{"formula": "Nb27.6Si1.1O71.3 glass", "xc": "ML-r2SCAN+rVV10", "remark": "a learned potential made the glass", "mean coordination of the cations": 5.45}
{"formula": "Al27.2B12.8O60 glass", "xc": "ML-r2SCAN+rVV10", "remark": "a learned potential made the glass", "mean coordination of the cations": 4.16}